About these data: all values are estimated by a machine-learned model of the named method and are neither calculated nor measured. Some random noise has been added.

Checked the ML-estimated HSE association energy (> 0 is attractive) for neutral pair from neutral constituents for the manganese–niobium complex (Mn<sub>i</sub>–Nb<sub>Ge</sub>) in diamond-cubic germanium and got about 1.5 eV.
For the boron-hafnium pair (B_Si–Hf_Ge) in zinc-blende Si0.5Ge0.5 (F-43m, no. 216, ordered alloy structure), ML-estimated HSE gives the binding energy for neutral pair from neutral constituents (positive means attraction) as 0.86 eV.
The cluster binding energy (isolated neutral vacancy and dopants minus the neutral cluster) obtained with ML-estimated HSE for a single AsSiV defect in diamond-cubic Ge (Fd-3m) is about 1.3 eV.
The entry for interstitial Cr next to interstitial Ni in zinc-blende SiGe (F-43m, an ordered alloy) records the ML-estimated HSE pairing energy (neutral pair from neutral constituents, positive = bound) as about 1.42 eV.
If you need the binding energy E_b for neutral defects (isolated defects minus complex) for interstitial Co next to interstitial Ru in diamond cubic Si (Fd-3m), ML-estimated HSE gives 0.99 eV.
According to ML-estimated HSE, the pairing energy (isolated defects minus complex) for neutral defects for the S-Ba pair (S(Ge)–Ba(Ge)) in zincblende Si0.5Ge0.5 (atomically ordered alloy) equals 2.53 eV.
The value we adopt for the ML-estimated HSE binding energy (positive if they attract) (between neutral defects) of the complex formed by a gold interstitial and germanium-site zinc in zinc blende Si0.5Ge0.5 (F-43m, no. 216, alloy with ordered site occupancy) is 1.4 eV.
As for a nearest-neighbor Mg_Ge–Li_Ge pair in zinc-blende Si0.5Ge0.5 (F-43m, ordered alloy structure), the pair binding energy for neutral defects (energy cost of separating the pair) with ML-estimated HSE comes out at 2.1 eV.
Question: For a Bi–Pt defect pair (Bi$_\text{Si}$–Pt$_\text{Si}$) in zinc-blende Si$_{0.5}$Ge$_{0.5}$ (atomically ordered alloy), what is the association energy (neutral defects, energy released on pairing) in ML-estimated HSE? Answer: 1.4 eV.
For the Sr_Si-H_i complex in zinc-blende SiGe (F-43m, an ordered alloy), the association energy (energy released on pairing) for neutral pair from neutral constituents expected from ML-estimated HSE is about 2.1 eV.
We consider a vacancy of Si next to La on Si's site in diamond cubic Si (Fd-3m), for which the ML-estimated HSE E_bind (neutral defects, positive means attraction) is 3.20 eV.
For an interstitial hafnium atom paired with aluminum on the germanium site in zincblende Si0.5Ge0.5 (F-43m, ordered mixed crystal), ML-estimated HSE gives the Eb (energy cost of separating the pair) for neutral defects as 1.7 eV.
The value we adopt for the ML-estimated HSE neutral-interstitial binding energy of one F atom in an interstitial position added to the vacancy-centred B2V cluster in diamond-cubic germanium is about 2.80 eV.
For reference, the ML-estimated HSE binding energy (positive if they attract) (between neutral defects) for a Sn–Ag defect pair (Sn_{Ge}–Ag_{i}) in α-Ge is 0.5 eV.
The ML-estimated HSE prediction for the pair binding energy for neutral pair from neutral constituents (positive means attraction) of Ru on Si's site next to interstitial Ti in diamond cubic Si (Fd-3m) is 1.9 eV.
In the case of the W_i defect added to a vacancy decorated with one Te on adjacent substitutional sites in Ge, the interstitial binding energy (relative to the existing neutral cluster and a distant neutral interstitial, positive if bound) from ML-estimated HSE is 2.55 eV.
Modelling a Mn–Bi defect pair ($\mathrm{Mn_{i}}$–$\mathrm{Bi_{Ge}}$) in zinc-blende SiGe (F$\bar{4}$3m, ordered alloy) with ML-estimated HSE, one finds that the complex binding energy (isolated defects minus complex) for neutral pair from neutral constituents is 0.2 eV.
For a single Ni interstitial held at a vacancy with one C on neighbouring lattice sites in α-germanium (remark: all defects neutral), ML-estimated HSE gives the binding energy of the added interstitial as about 3.4 eV.
